Output of a DFT surrogate for real and hypothetical materials (not first-principles results):

With ML-HSE, we obtain for a (11$\bar{2}$1) slab of La$_6$Gd$_2$O$_{11}$ (space group P6$_3$mc) (from the bulk band edges) an ionization energy of 2.95 eV.
With ML-HSE, we obtain for LuGaF6 (space group Fm-3m) a high-frequency relative permittivity of 1.94.
Calculations on a (0001) slab of BSe (space group R$\bar{3}$m) with ML-r²SCAN+rVV10 yield an ionization energy of 5.38 eV.
With ML-r²SCAN with HSE06 band edges, we obtain for a Ni dopant on a Mg site in Ag$_2$MgSiSe$_3$S (space group Cm) (remark: further charges may be stable) an ε(-/0) − E$_v$ of 1.22 eV.
Calculations on hafnium germanium aluminum oxynitride glass (Ge/(Hf+Ge+Al) = 0.28, Al/(Hf+Ge+Al) = 0.18, N/(N+O) = 0.16) with ML-r²SCAN+rVV10 (remark: a learned potential made the glass) yield a mass density of 7.30 g/cc.
With ML-r²SCAN and r²SCAN+rVV10, we obtain for InAlTe2 (space group P-6m2) an ε$_s$ of 9.8.
With ML-r²SCAN, we obtain for largely disordered Sr on top of a-HfSiO$_4$ (remark: a learned potential made the glass) a work of separation with slabs frozen at the interface geometry of 2.89 J/m².
With ML-r²SCAN+rVV10, we obtain for P63/mmc MoS2(0001) on Imm2 Cu2GeTe3(010) (remark: this method failed a lab check) an interface separation energy of 0.23 J/m².